Surrogate-model predictions

Task: estimate the estimated r2SCAN+rVV10 result for silver(001) on baddeleyite-type hafnium oxide (111) (remark: this method failed a lab check: a work of adhesion's change between two substrates).
Answer: interface separation energy 0.73 J m⁻²

Task: estimate the estimated r2SCAN+rVV10 result for hexagonal Ti<sub>2</sub>GaN(0001)/cubic VIr<sub>3</sub>(110).
Answer: work of separation per unit area 6.19 J m⁻²

Q: What does estimated r2SCAN+rVV10 give for orthorhombic hafnium pentatelluride (010)/rhombohedral Ge<sub>4</sub>As<sub>2</sub>Te<sub>7</sub>(0001) (remark: this method failed a lab check: work of separation)?
A: The work of separation per unit area is 0.24 J m⁻².

Q: What does estimated r2SCAN+rVV10 give for cubic cesium lead bromide (100)/orthorhombic barium titanate (010)?
A: The work of separation per unit area is 0.73 J m⁻².

Q: What does estimated r2SCAN+rVV10 give for cerium(001) on baddeleyite-type hafnium oxide (−111) (remark: this method failed a lab check: a work of adhesion's change between two substrates)?
A: The interface separation energy is 1.83 J m⁻².

Q: What does estimated r2SCAN+rVV10 give for cubic cobalt aluminide (100)/hexagonal scandium monotelluride (10-13)?
A: The work of separation per unit area is 3.94 J m⁻².

Task: estimate the estimated r2SCAN+rVV10 result for gold(001) on tantalum disilicide (0001) (remark: this method has passed no lab check, and failed one on pairs that react).
Answer: interface separation energy 2.96 J m⁻²

Task: estimate the estimated r2SCAN+rVV10 result for tetragonal dimolybdenum boride (211)/cubic LaPd<sub>3</sub>(100).
Answer: work of separation per unit area 4.03 J m⁻²

Q: What does estimated r2SCAN+rVV10 give for tetragonal indium(001)/tetragonal tantalum phosphide (001)?
A: The work of separation per unit area is 3.28 J m⁻².

Q: What does estimated r2SCAN+rVV10 give for P63/mmc NiAs(10-11) on Fddd TiSi2(111)?
A: The work of separation per unit area is 2.68 J m⁻².

Q: What does estimated r2SCAN+rVV10 give for orthorhombic SrSn(010)/orthorhombic yttrium monosilicide (001)?
A: The work of separation per unit area is 1.21 J m⁻².

Q: What does estimated r2SCAN+rVV10 give for monoclinic hafnium tritelluride (001)/cubic dirhodium phosphide (100)?
A: The work of separation per unit area is 2.28 J m⁻².

Q: What does estimated r2SCAN+rVV10 give for Fm-3m ZrN(100) on Pnnm CuSe2(001)?
A: The work of separation per unit area is 1.91 J m⁻².

Q: What does estimated r2SCAN+rVV10 give for P63/mmc Ti(0001) on P4/nmm InBi(001)?
A: The work of separation per unit area is 2.13 J m⁻².

Task: estimate the estimated r2SCAN+rVV10 result for P-1 HfZrO4(101) [baddeleyite (-101)] on P-3m1 CaMg2N2(10-11).
Answer: work of separation per unit area 1.72 J m⁻²

Task: estimate the estimated r2SCAN+rVV10 result for cubic YMg(110)/hexagonal Y<sub>5</sub>Si<sub>3</sub>(10-10).
Answer: work of separation per unit area 2.11 J m⁻²

Q: What does estimated r2SCAN+rVV10 give for yttrium(0001) on Sr-terminated strontium zirconate (101) (remark: this method failed a lab check: a work of adhesion's change between two substrates)?
A: The interface separation energy is 1.42 J m⁻².

Task: estimate the estimated r2SCAN+rVV10 result for cubic NdPt<sub>2</sub>(110)/cubic VIr<sub>3</sub>(110).
Answer: work of separation per unit area 4.52 J m⁻²

Q: What does estimated r2SCAN+rVV10 give for Co(0001) on Mo2N(100) (anti-anatase structure) (remark: this method has passed no lab check, and failed one on pairs that react)?
A: The interface separation energy is 3.74 J m⁻².

Q: What does estimated r2SCAN+rVV10 give for cubic ruthenium monosilicide (100)/cubic sodium hydride (100)?
A: The work of separation per unit area is 1.44 J m⁻².

Task: estimate the estimated r2SCAN+rVV10 result for rhombohedral Bi<sub>3</sub>Se<sub>4</sub>(0001)/cubic TiRu(111).
Answer: work of separation per unit area 2.45 J m⁻²

Task: estimate the estimated r2SCAN+rVV10 result for orthorhombic Na<sub>2</sub>PtO<sub>2</sub>(010)/cubic sodium fluoride (100).
Answer: work of separation per unit area 0.78 J m⁻²

Task: estimate the estimated r2SCAN+rVV10 result for hexagonal niobium diselenide (0001)/cubic HfMo<sub>2</sub>(111).
Answer: work of separation per unit area 2.73 J m⁻²

Task: estimate the estimated r2SCAN+rVV10 result for cubic iron rhodium (110)/monoclinic ditellurium pentoxide (100) (remark: this method failed a lab check: work of separation).
Answer: work of separation per unit area 2.92 J m⁻²